# Surrogate-model predictions for real and hypothetical materials

With ML-r²SCAN+rVV10, we obtain for the Nb(110)–monolayer MoSSe (Se side down) interface a unrelaxed work of separation of 1.7 J/m².
Calculations on tetragonal Ni3P(100) on tetragonal PrOBr(001) with ML-r²SCAN+rVV10 with HSE06 band edges (remark: this method failed a lab check; 4f levels left out) yield an electron barrier of 1.8 eV.
With ML-r²SCAN+U and HSE06, we obtain for F6LiU (R-3) a static dielectric constant of 7.
With ML-r²SCAN, we obtain for the Pd2S4V (1 0 1) surface (I4_1/amd) a work function of 5.5 eV.
With ML-r²SCAN with HSE06's shift, we obtain for amorphous Ti41As23Te23Se13 (remark: a learned potential made the glass; this method failed a lab check) an estimated Tauc gap of 1.7 eV.
Calculations on amorphous Sb77Te23 oxide with ML-r²SCAN+rVV10 (remark: a learned potential made the glass) yield a density of 5.8 g/cm³.
Calculations on a Cd/AlGaN2(10-10) Schottky contact with ML-r²SCAN yield an interface energy of 1.6 J/m².
With ML-r²SCAN+rVV10, we obtain for a film of cubic SrF2(110) on cubic Mg2Si(111) (remark: this method failed a lab check) a work of separation of 0.8 J/m².
With an ML model of a dielectric-dependent hybrid + SOC, we obtain for SrSn0.25Ti0.75O3/K0.5Na0.5Ta0.25Nb0.75O3 on LaScO3(001) (remark: this method failed a lab check) a hole barrier from the first layer into the second of -0.1 eV.
With ML-r²SCAN, we obtain for a neutral O monovacancy in MnO6Y3 (R-3) (in the oxygen-rich limit) a formation energy of 4.9 eV.
Calculations on the Ca2O16Sn7 (11-23) surface (R-3) (from the bulk band edges) with ML-r²SCAN yield an ionization potential of 7.4 eV.
Calculations on Zr2NiHf6 (P-3m1) with ML-r²SCAN yield a shear modulus of 52 GPa.